Estimates for ideal, clean interfaces

CsCl-type HoHg(110) grown on C15 HfMo2(100) by ML-predicted r²SCAN+rVV10 -> W_sep 3.2 J m⁻²
P42/mnm IrO2(110) on Fd-3m Ti2C(100) by ML-predicted r²SCAN+rVV10 -> W_sep 7.05 J m⁻²